{"formula": "VIn₇Cu₂C₃S₇", "sg": "No. 43", "case": "at 300 K", "xc": "ML-r²SCAN", "isotopically pure lattice thermal conductivity [W m-1 K-1]": 2.00}
{"formula": "ThCdAsN", "sg": "R-3m", "xc": "ML-r²SCAN", "m_h [m₀]": 0.56}
{"formula": "cubic ScAl₃ (110) contact on cubic BeSe (110)", "xc": "ML-r2SCAN+rVV10 with HSE06 band edges", "remark": "this method failed a lab check", "n-type Schottky barrier [eV]": 1.37}
{"formula": "La₁₀Se₁₉(001)", "sg": "No. 86", "xc": "an ML model of the study of adsorption in HSE06 (starting from r2SCAN+rVV10's structures)", "energy of sulfur adsorption with the Heyd–Scuseria–Ernzerhof (HSE06) functional [eV]": 0.30}
{"formula": "Ra₂HfSi₆SnO₁₈", "sg": "No. 188", "xc": "ML-r2SCANh", "remark": "without LO-TO splitting", "highest optical phonon frequency at Γ [cm⁻¹]": 1165}
{"formula": "ZnTe/Al₀.₅Ga₀.₅As₀.₂₅Sb₀.₇₅ interface on a (110) InAs substrate", "xc": "ML-HSE06+SOC", "remark": "this method failed a lab check", "valence band lineup (ZnTe measured from Al₀.₅Ga₀.₅As₀.₂₅Sb₀.₇₅) [eV]": -0.52}
{"formula": "W2N3", "sg": "C2/m", "case": "(10-1) surface", "xc": "ML-PBEsol", "surface formation energy [J m-2]": 1.60}
{"formula": "RbPrS2", "sg": "R-3m", "xc": "ML-r2SCAN+rVV10", "remark": "4f levels left out", "estimated energy band gap [eV]": 2.56}
{"formula": "Au (001)/X1 oxyorthosilicate-type La₂SiO₅ (1̄01) interface", "xc": "ML-r2SCAN+rVV10 with HSE06 band edges", "n-type Schottky barrier [eV]": 3.55}
{"formula": "amorphous silicon-phosphorus-tellurium-sulfur (4 at.% Si, 24 at.% P, 56 at.% Te and 16 at.% S)", "xc": "ML-r2SCAN+rVV10", "remark": "a learned potential made the glass", "E [GPa]": 18.6}
{"formula": "Sc₅HfN₆(331̄)", "sg": "No. 8", "xc": "ML-RPBE", "energy of hydrogen adsorption with the revised Perdew–Burke–Ernzerhof (RPBE) functional [eV]": 0.11}
{"formula": "RhGa₂Cu", "sg": "No. 12", "xc": "ML-r²SCAN", "heat of formation [eV atom⁻¹]": -0.39}